Estimated by a model fitted to DFT

According to estimated HSE06, K on Zn's site next to Si on Zn's site in zinc-blende ZnTe has a binding energy (positive if they attract) (K_Zn(-1) + Si_Zn(0) → K_Zn–Si_Zn(-1)) of 0.42 eV.
At the ML-HSE06 level, Mg on W's site next to Re on W's site in 2H-WS2 (P63/mmc) shows a binding energy (positive if they attract) (Mg_W(-2) + Re_W(+1) → Mg_W–Re_W(-1)) of 1.13 eV.
According to estimated r2SCAN, Be$_{i}$ migration in zinc-blende gallium antimonide (charge state +2) has a migration barrier of 0.42 eV.
According to ML-estimated HSE06, Ga on Si's site next to interstitial H in HfSiO4 (I41/amd) has a binding energy (positive if they attract) (between neutral defects) of 6.18 eV.
At the ML-predicted HSE06 level, C$_{Hf}$-K$_{i}$ in monoclinic hafnia shows a binding energy (positive if they attract) (C_Hf(+2) + K_i(+1) → C_Hf–K_i(+3)) of 0.81 eV.
According to surrogate HSE06, B$_{W}$-C$_{i}$ in 2H-tungsten diselenide (P6$_{3}$/mmc) has a binding energy (positive if they attract) (B_W(-2) + C_i(+1) → B_W–C_i(-1)) of 3.26 eV.
At the ML-predicted HSE06 level, Si$_{Ge}$-Fe$_{i}$ in alpha-germanium shows a binding energy (positive if they attract) (Fermi level at the conduction band's bottom) of 0.09 eV.
According to estimated HSE06, Li$_{Sn}$-Si$_{Sn}$ in rutile stannic oxide (P4$_{2}$/mnm) has a binding energy (positive if they attract) (Li_Sn(+1) + Si_Sn(+1) → Li_Sn–Si_Sn(+2)) of 1.03 eV.
According to estimated HSE06, S$_{O}$-Zn$_{Be}$ in wurtzite beryllia (P6$_{3}$mc) (remark: shallow levels aren't counted) has a transition level above valence band (0/-2) of 8.12 eV.
At the ML-HSE06 level, Al$_{Hf}$-Be$_{Zr}$ in ordered Hf$_{0.5}$Zr$_{0.5}$O$_{2}$ (Pc) (compositionally ordered alloy) (remark: shallow levels aren't counted) shows a transition level below conduction band (+1/0) of 4.7 eV.
At the ML-estimated HSE06 level, Ge$_{i}$ migration in zinc-blende aluminum arsenide (charge state +1) shows a migration barrier of 1.21 eV.
At the ML-HSE06 level, La$_{Ga}$-V$_{In}$ in CuAu-I ordered In$_{0.5}$Ga$_{0.5}$As (compositionally ordered alloy) shows a binding energy (positive if they attract) (Fermi level at the valence band's top) of 0.73 eV.
According to ML-estimated HSE06, C on O's site next to Lu on In's site in bixbyite In2O3 (Ia-3) has a binding energy (positive if they attract) (C_O(+6) + Lu_In(0) → C_O–Lu_In(+6)) of -0.06 eV.
According to estimated HSE06, C$_{Ga}$-S$_{O}$ in monoclinic gallium(III) oxide (remark: shallow levels aren't counted) has a transition level above valence band (+3/+1) of 1.48 eV.
According to ML-estimated HSE06, Cr$_{i}$ migration in 3C-silicon carbide (charge state 0) has a migration barrier of 2.55 eV.
At the surrogate HSE06 level, Ca on Zn's site next to Mg on Zn's site in wurtzite ZnO (P63mc) shows a binding energy (positive if they attract) (Fermi level at the conduction band's bottom) of -0.02 eV.